{"formula": "amorphous La38Si27Ta28Rh7 oxide", "xc": "ML-r²SCAN", "remark": "a learned potential made the glass", "estimated gap with tail states [eV]": 3.73}